These calculated values have been blurred a little, so none is exact

Task: estimate the approximate r2SCAN result for interstitial Pd, q = +2 in ZrSiO4 (zircon-type).
Answer: migration barrier (along [0 0 1]) 1.04 eV

Q: What does approximate r2SCAN give for Ta(i) in charge state +5 in Al2O3 [C2/m] (θ-phase) (remark: r2SCAN's barrier changed by +0.77 eV from the smaller supercell to the larger, so it may not be converged in the cell's size; In r2SCAN a form with the displaced host atom further from the guest, or the host further rearranged, lies up to 0.3 eV below the lowest compact form; The r2SCAN search in 240 sites also met a path whose top is at only about 2.1 eV)?
A: The rate-limiting migration barrier (along [0 1 0]) is 2.56 eV.

Task: estimate the approximate HSE06 result for the 1NN complex of Pt on the Si sublattice with the Na interstitial in diamond cubic Si [Fd-3m].
Answer: neutral binding energy 1.22 eV

Q: What does approximate HSE06 give for the Y-on-Hf substitution and Y occupying one Hf site on neighbouring sites in polar orthorhombic HfO2 (remark: the host may rearrange around Y_Hf–Y_Hf(+2); the host may rearrange around Y_Hf–Y_Hf(+1))?
A: The +2/+1 level, VBM-referenced is 0.76 eV.

Q: What does approximate HSE06 give for Si_i [+4] in GaN (wurtzite) (remark: In r2SCAN another form that isn't compact lies up to 0.1 eV below the one that the barrier counts from)?
A: The migration barrier (within the (0 0 1) plane) is 2.09 eV.

Q: What does approximate r2SCAN give for vacancy-mediated C diffusion in Sc2O3 [Ia-3] (bixbyite, on O's site, paired with a vacancy of O, charge 0)?
A: The migration barrier (in all three dimensions) is 2.22 eV.

Task: estimate the approximate HSE06 result for Be replacing an In atom paired with P replacing an In atom in zinc-blende InP.
Answer: pair binding energy (Be_In(-1) + P_In(+1) → Be_In–P_In(0)) 0.04 eV

Q: What does approximate HSE06 give for the nearest-neighbour configuration of O on the N sublattice and Ti at a site normally held by Al in wurtzite AlN [P63mc]?
A: The 0/-1 level, VBM-referenced is 5.65 eV.

Task: estimate the approximate HSE06 result for Li substituting for Zn beside In replacing a Zn atom in wurtzite ZnO (remark: Li_Zn probably holds its hole too weakly here).
Answer: equilibrium binding energy at the conduction band's bottom 0.82 eV

Q: What does approximate r2SCAN give for N migration by the interstitial mechanism in TaC [Fm-3m] (rock-salt)?
A: The long-range migration barrier (in all three dimensions) is 1.29 eV.

Q: What does approximate HSE06 give for O on the C site next to a vacant Si site in 4H-SiC [P63mc]?
A: The transition level above valence band (-1/-2) is 2.8 eV.

Task: estimate the approximate HSE06 result for the Mg_Ga-S_O complex in β-Ga2O3 [C2/m].
Answer: thermodynamic +3/+1 level above the valence band 1.43 eV

Task: estimate the approximate HSE06 result for Sc on Hf's site next to W on Hf's site in HfZrO4 [Pc] (an ordered alloy).
Answer: pair binding energy (Sc_Hf(-1) + W_Hf(+1) → Sc_Hf–W_Hf(0)) -0.13 eV

Q: What does approximate HSE06 give for substitutional Na on the Sn site paired with the O monovacancy at nearest-neighbour distance in litharge-type SnO?
A: The complex binding energy, Na_Sn(-1) + v_O(+2) → Na_Sn–v_O(+1) is 0.72 eV.

Q: What does approximate HSE06 give for the +1 state of interstitial B in diamond?
A: The migration barrier (in all three dimensions) is 0.18 eV.

Task: estimate the approximate HSE06 result for the 1NN complex of substitutional Cl on the O site with substitutional Ga on the Zr site in monoclinic ZrO2.
Answer: neutral binding energy 6.03 eV